Within ML-HSE06 + spin-orbit coupling, the InAs–Zn0.25Cd0.3125Mg0.4375Se heterointerface on a (110) InAs substrate (remark: this method failed a lab check) is found to have a valence band offset (InAs relative to Zn0.25Cd0.3125Mg0.4375Se) of 1.15 eV.
Within ML-r2SCAN with hybrid band edges, an a-La2Ti2O7/1L-WSe2 gate stack (remark: a learned potential made the glass; this method failed a lab check) is found to have a ΔE_c (La2Ti2O7 minus WSe2) of 1.92 eV.
Sm2Ga5Fe12Sb7 in No. 3 was studied in ML-DFT-HSE06 (remark: 4f levels left out), where its estimated VBM–CBM gap equals 0.00 eV.
Within ML-r2SCAN+rVV10 with HSE06 band edges, La2O2Te(102) on a hexagonal ZnS(10-10) [4H polytype] substrate is found to have a valence band offset (La2O2Te relative to ZnS) of 1.53 eV.
amorphous Si0.55Y0.2Sc0.16Al0.09O1.291N0.323 was studied in ML-DFT-r2SCAN (remark: a learned potential made the glass), where its static dielectric constant equals 10.2.
Within an ML model of a dielectric-dependent hybrid + spin-orbit coupling, the LaGaO3–PbTiO3 heterointerface on a (001) SrGeO3 substrate (remark: this method failed a lab check) is found to have a valence band offset (LaGaO3 relative to PbTiO3) of -1.27 eV.
Within ML-r2SCAN+rVV10, amorphous Ge27Te34Se28S11 (remark: a learned potential made the glass) is found to have a Young's modulus of 17.8 GPa.
C10H10O7 in No. 10 was studied in ML-HSE06, on the structure from r2SCAN, where its ε_∞ (HSE06) equals 2.63.
Within ML-DFT-r2SCAN, the ordered ZnSn0.125Si0.875Sb2(211) surface in No. 82 is found to have a surface energy per unit area of 0.64 J/m2.
the Ge–Si0.78125Ge0.1875Sn0.03125 heterointerface on a (001) Si0.5Ge0.5 substrate was studied in ML-HSE06 + spin-orbit coupling (remark: this method failed a lab check), where its valence band offset (Ge relative to Si0.78125Ge0.1875Sn0.03125) equals 0.67 eV.
amorphous Ga40Ni30Se30 (at.%) was studied in ML-r2SCAN+rVV10 (remark: a learned potential made the glass), where its Young's modulus equals 63 GPa.
Within an ML model of a dielectric-dependent hybrid + spin-orbit coupling, the CaSnO3–SrHfO3 heterointerface on a (001) K0.5Na0.5TaO3 substrate (remark: this method failed a lab check) is found to have a conduction band offset (SrHfO3 relative to CaSnO3) of 1.74 eV.
Al(110)/1L-SnO was studied in ML-r2SCAN+rVV10 with HSE06 band edges (remark: this method failed a lab check), where its electron Schottky barrier equals 1.63 eV.
Al on N's site in GdAl7N8 in Cm was studied in ML-r2SCAN with HSE06 band edges (remark: further charges may be stable), where its (+1/0) level relative to the valence band maximum equals 2.86 eV.
TlAgI2 in No. 156 was studied in ML-r2SCAN+rVV10, where its CBM effective mass equals 0.44 m₀.
amorphous Fe50Ni3P47 was studied in ML-DFT-r2SCAN (remark: a learned potential made the glass), where its material density equals 6.01 g/cc.
Within ML-r2SCAN+rVV10 with HSE06 band edges, NbC(100)/1L-SnS (remark: this method failed a lab check) is found to have an electron Schottky barrier of 0.60 eV.
Within ML-r2SCAN+D3, amorphous Ge16Te64S20 (remark: a learned potential made the glass) is found to have an estimated E_g (without band tails) of 1.09 eV.
the LaYO3–K0.5Ag0.5Ta0.5Nb0.5O3 heterointerface on a (001) NdScO3 substrate was studied in an ML model of a dielectric-dependent hybrid + spin-orbit coupling (remark: this method failed a lab check), where its conduction band offset (K0.5Ag0.5Ta0.5Nb0.5O3 relative to LaYO3) equals -3.49 eV.
Within ML-HSE06 + spin-orbit coupling, the Al0.875Ga0.125As–AlAs0.8125P0.1875 heterointerface on a (001) CdS0.125Se0.875 substrate (remark: this method failed a lab check) is found to have a valence band offset (Al0.875Ga0.125As relative to AlAs0.8125P0.1875) of 0.10 eV.
Within ML-r2SCAN+rVV10, hexagonal CdS(10-10) on top of AgGaTe2(110) (remark: this method failed a lab check) is found to have a work of separation of 0.45 J/m2.
ScHfN2 in No. 141 was studied in ML-DFT-r2SCAN, where its bulk modulus B equals 252 GPa.
Ag(111)/1L-GeSe was studied in ML-r2SCAN+rVV10 with HSE06 band edges (remark: this method failed a lab check), where its electron Schottky barrier equals 0.84 eV.
Within ML-r2SCAN with HSE06's shift, amorphous (SiO2)0.901(Ga2O3)0.071(B2O3)0.027 (remark: a learned potential made the glass; this method failed a lab check) is found to have an estimated band gap energy by the Tauc method of 6.08 eV.
Within ML-PBE0, Sr2PdZrO6 in P21/c is found to have an ion-clamped dielectric constant of 5.22.
Within ML-r2SCAN+rVV10, Ba2HgSe3 in No. 9 is found to have a shear elastic modulus of 15.6 GPa.
Within ML-DFT-r2SCAN, the La3Fe3Ga(130) surface in No. 63 is found to have a surface energy per unit area of 0.90 J/m2.
Within ML-r2SCAN+rVV10, Tl(0001) on BaWO4(001) (remark: this method failed a lab check) is found to have a work of separation of 0.35 J/m2.
Within ML-DFT-r2SCAN, C2H3Cl3 in No. 14 is found to have a r2SCAN-calculated ε_inf of 2.59.
Within an ML model of a dielectric-dependent hybrid + spin-orbit coupling, β-Al0.75Ga1.25O3/β-Al0.75In0.25GaO3 on β-Ga2O3(010) (remark: this method failed a lab check) is found to have a valence band offset (β-Al0.75Ga1.25O3 relative to β-Al0.75In0.25GaO3) of 0.00 eV.
Within ML-DFT-r2SCAN, NbSi2 on InGaAs2(110) is found to have an interfacial energy γ of 1.44 J/m2.
VSbMoSeO10 in No. 2 was studied in ML-r2SCAN+U, where its formation energy per atom equals -1.65 eV per atom.